Estimates from a network trained on simulations:

With ML-r²SCAN, we obtain for La₈FeNi₃Ag₁₂ in Pm a logarithmic volume derivative of the magnetic moment of 0.47.

Calculations on SrCuScS₃ in Cmcm with ML-r²SCAN yield a logarithmic volume derivative of the magnetic moment of 0.34.

With ML-r²SCAN, we obtain for W₂MoGaSi₅ in C2 a logarithmic volume derivative of the magnetic moment of 3.26.

Calculations on ZrRu₁₂B₆ in R3̄m with ML-r²SCAN yield a logarithmic volume derivative of the magnetic moment of 7.13.

Calculations on KCu₂InF₈ in I422 with ML-r²SCAN yield a logarithmic volume derivative of the magnetic moment of 0.04.

With ML-r2SCAN+U, we obtain for BeFeGaO₄ in Imma a logarithmic volume derivative of the magnetic moment of 0.04.

With ML-r2SCAN+U, we obtain for TlNi4BiAtO12 in P-31c a logarithmic volume derivative of the magnetic moment of 0.47.

Calculations on Cs₂ScV₃F₁₂ in R3̄m with ML-r2SCAN+U yield a logarithmic volume derivative of the magnetic moment of 0.00.